Surrogate-model predictions for known or invented materials

ML-r2SCAN+rVV10 with HSE06 band edges run on BeTe(110) covered by Tl(10-11) (remark: this method failed a lab check) finished: electron barrier height = 1.40 eV
ML-HSE06 + spin-orbit coupling run on GaAs/ZnS0.0625Se0.9375 on GaAs(001) (remark: this method failed a lab check) finished: conduction-band offset (ZnS0.0625Se0.9375 minus GaAs) = 0.11 eV
an ML model of a dielectric-dependent hybrid + spin-orbit coupling run on Ba0.5Pb0.5TiO3/LaGa0.75Sc0.25O3 on BaTiO3(001) (remark: this method failed a lab check) finished: conduction-band offset (LaGa0.75Sc0.25O3 minus Ba0.5Pb0.5TiO3) = 2.83 eV
ML-HSE06 run on Sc4SeS5 (C2/m, monoclinic), fluorine atom occupying a sulfur lattice site (F_S) (remark: further charges may be stable) finished: (1+/0) defect level above the top of the valence band = 0.91 eV
ML-r2SCAN with HSE06 band edges run on C15H13N3 (P-1, triclinic), interstitial hydrogen (H_i), growth conditions giving the lowest defect formation energy (remark: further charges may be stable) finished: formation energy for EF in the middle of the band gap = 1.34 eV
ML-r2SCAN+rVV10 run on Ba2LaGaS5 (P-1, triclinic), T/K = 300 finished: κL (isotopically pure) = 1.33 W/(m K)
ML-DD-RSH-CAM run on ScAl3C3 (P63/mmc), interstitial H (remark: further charges may be stable) finished: (1+/0) defect level above the top of the valence band = 0.70 eV
ML-HSE06 run on TcSi3O8 (Immm), Al on Tc's site (remark: further charges may be stable) finished: (0/1−) defect level above the top of the valence band = 0.46 eV
ML-r2SCAN+rVV10 run on AgBiSi2As4 (P2/m) finished: rigidity modulus = 29.2 GPa
ML-r²SCAN run on a-Si0.53In0.39Zn0.08O1.72 (remark: a learned potential made the glass) finished: zero-frequency dielectric constant = 8.5
ML-r2SCAN+rVV10 with HSE06 band edges run on Cu3TaS4(100) with a ZnTe(110) overlayer finished: valence-band offset (ZnTe minus Cu3TaS4) = 0.32 eV
ML-HSE06 run on NiMnTi(AsO4)3 (Cc, monoclinic) finished: ε∞ = 3.68
ML-HSE06 run on Ba2RuH6 (Fm-3m), (331) surface, from the bulk band edges finished: valence band maximum below the vacuum level = 4.24 eV
ML-r²SCAN run on BaAg4P3Ir3S6 (Pnma), at 300 K finished: κL (isotopically pure) = 1.26 W/(m K)
ML-r2SCAN with HSE06 band edges run on Hf3Si2–GaAs(001) interface (remark: this method failed a lab check) finished: electron barrier height = 0.59 eV
ML-r2SCAN+rVV10 with HSE06 band edges run on Ag(001)/La-ended La2SiO5(010) (X1 oxyorthosilicate type) stack finished: electron barrier height = 2.52 eV